At the ML-r2SCAN with HSE06 band edges level, V_K in ordered Rb₀.₅K₁.₅Te (space group P4̄m2, no. 115) (Δμ at the growth limit of lowest defect ΔHf) (remark: further charges may be stable) shows an energy of defect formation with the Fermi level at the gap centre of 0.64 eV.

According to ML-HSE06, trisodium antimonate (Na₃SbO₄) (space group P1̄, no. 2) has an estimated electronic band gap of 4.06 eV.

At the ML-r2SCAN+rVV10 level, cubic RhSi (111)/wurtzite-derived Zn₂PN₃ (100) (remark: this method failed a lab check) shows an ideal work of separation of 2.19 J/m^2.

According to ML-r²SCAN, Co₂RhPtIn₄ intermetallic (space group Amm2, no. 38) has a plasma energy of 3.61 eV.